# Approximate values from a learned model for possibly hypothetical materials

hexagonal Sc2IrSe (P6/mmm, No. 191)
functional: ML-r²SCAN
B0: 105 GPa

Ti3Pt on SiGe(110)
functional: ML-r2SCAN with HSE06 band edges
remark: this method failed a lab check
n-type Schottky barrier height: 0.54 eV

orthorhombic Ti5VCo4 (Pnnm, No. 58)
functional: ML-r²SCAN
heat of formation: -0.29 eV per atom

triclinic Nb3V4Cu2 (P-1, No. 2)
functional: ML-r²SCAN
plasma frequency: 2.56 eV

Ba3CaSi2 (Ibam), K on Ba's site
functional: ML-HSE
remark: further charges may be stable
(1-/0) defect level above the top of the valence band: 0.00 eV

tetragonal AlGaAs2(100) [zincblende (110)] covered by chalcopyrite AgInTe2(001)
functional: ML-r2SCAN+rVV10 with HSE06 band edges
hole barrier from the film into the substrate: 0.27 eV

(110)-oriented tetragonal TaAu2 surface (I4/mmm, No. 139)
functional: ML-r2SCAN+rVV10
vacuum work function: 4.98 eV

K4Lu3Al5Po12Te4O10 (Pm)
functional: ML-HSE
estimated VBM–CBM gap: 0.80 eV

BaSr2As2 (P-3m1), Te on As's site
functional: ML-HSE
remark: further charges may be stable
(0/1+) defect level above the top of the valence band: 1.98 eV

Ca3WInAs5 (Pm)
functional: ML-r²SCAN
plasma frequency: 1.99 eV

orthorhombic VCo2 (Fddd, No. 70)
functional: ML-r²SCAN
remark: without LO-TO splitting
highest optical phonon frequency at Γ: 310 cm⁻¹

(001)-oriented tetragonal BaHg3Po4 surface (I-42m, No. 121)
functional: ML-r2SCAN+rVV10
vacuum work function: 4.69 eV

rhombohedral Rb3Na2TlBi2 (R3m, No. 160)
functional: ML-r2SCAN+rVV10
remark: without LO-TO splitting
highest optical phonon frequency at Γ: 155 cm⁻¹

trigonal Al3SrBi2O9 (P-3m1, No. 164)
functional: ML-HSE
estimated VBM–CBM gap: 0.00 eV

monoclinic SrCoP2O7 (P21/c, No. 14)
functional: ML-r2SCAN+U and HSE06
ε(0): 7.2

cubic LaPt2(111) contact to cubic ZnS(110)
functional: ML-r2SCAN+rVV10 with HSE06 band edges
remark: this method failed a lab check
n-type Schottky barrier height: 1.26 eV